Surrogate-model predictions

a film of I4/mcm Ta<sub>2</sub>B(101) on Ibam Ti<sub>6</sub>Ge<sub>5</sub>(011) was studied in ML-predicted r2SCAN+rVV10, where its work per unit area to separate the interface into two free surfaces equals 4.34 J m-2. a film of Im-3m W(110) on Im-3 CoSb<sub>3</sub>(110) was studied in ML-predicted r2SCAN+rVV10 (remark: this method failed a lab check: work of separation), where its work per unit area to separate the interface into two free surfaces equals 3.29 J m-2. a film of Fm-3m DyH<sub>2</sub>(111) on P4/mbm Hf<sub>3</sub>Si<sub>2</sub>(110) was studied in ML-predicted r2SCAN+rVV10, where its work per unit area to separate the interface into two free surfaces equals 2.29 J m-2. Within ML-predicted r2SCAN+rVV10, a film of Pm-3m Ti<sub>3</sub>InN(100) on Fm-3m SnF<sub>3</sub>(100) (remark: this method failed a lab check: work of separation) is found to have a work per unit area to separate the interface into two free surfaces of 3.24 J m-2. Within ML-predicted r2SCAN+rVV10, a film of Pm-3m TbMg(100) on P-4m2 AlInAs<sub>2</sub>(001) [zincblende (100)] (remark: this method failed a lab check: work of separation) is found to have a work per unit area to separate the interface into two free surfaces of 2.42 J m-2. Fm-3m Cs2PtCl6(110) on Pbcn Rh2O3(001) was studied in ML-predicted r2SCAN+rVV10, where its work per unit area to separate the interface into two free surfaces equals 0.67 J m-2. a film of P4/mmm CoPt(001) on R-3m RbErO<sub>2</sub>(0001) was studied in ML-predicted r2SCAN+rVV10 (remark: this method failed a lab check: work of separation), where its work per unit area to separate the interface into two free surfaces equals 0.52 J m-2. Within ML-predicted r2SCAN+rVV10, Fm-3m Pt(100) on P63/mmc Nb2GaC(0001) is found to have a work per unit area to separate the interface into two free surfaces of 6.69 J m-2. P63/mmc CuS(0001) on I4/m Nb21S8(110) was studied in ML-predicted r2SCAN+rVV10, where its work per unit area to separate the interface into two free surfaces equals 4.32 J m-2. a film of P6<sub>3</sub>/mmc Zn(0001) on Fddd InOF(011) was studied in ML-predicted r2SCAN+rVV10 (remark: this method failed a lab check: work of separation), where its work per unit area to separate the interface into two free surfaces equals 0.72 J m-2. Pm-3m MgPd(111) on P-6m2 WC(10-11) was studied in ML-predicted r2SCAN+rVV10, where its work per unit area to separate the interface into two free surfaces equals 3.33 J m-2. Within ML-predicted r2SCAN+rVV10, a film of Pm-3m ScRh<sub>3</sub>(100) on Fm-3m SrO(100) (remark: this method failed a lab check: work of separation) is found to have a work per unit area to separate the interface into two free surfaces of 1.25 J m-2.